# Neural-network predictions for possibly hypothetical materials

With ML-r²SCAN, we obtain for Ca3CoN3 [P61] (remark: without LO-TO splitting) a highest zone-center phonon frequency of 693 cm⁻¹.